Estimates from a network trained on simulations for materials that may not exist (not simulated directly).

ML-r2SCAN run on TaSb (space group #187) finished: reflectance (450 nm) = 46.5 %